Estimates for ideal, clean interfaces

ML-r2SCAN+rVV10 run on I4/mmm K2MgH4(001) on Pnma ScAlO3(100) finished: work of separation per unit area = 0.69 J m⁻²
ML-r2SCAN+rVV10 run on P-3m1 SiTe2(0001) on I4/mmm Rb2CaH4(001) (remark: this method failed a lab check: work of separation) finished: work of separation per unit area = 0.24 J m⁻²
ML-r2SCAN+rVV10 run on Nb3Pt(111) (Pm-3n) on top of scandium monosulfide (100) (Fm-3m) finished: work of separation per unit area = 2.29 J m⁻²
ML-r2SCAN+rVV10 run on iron platinum (100) (P4/mmm) on top of lanthanum hafnate (110) (Fd-3m) (remark: this method failed a lab check: work of separation) finished: work of separation per unit area = 1.11 J m⁻²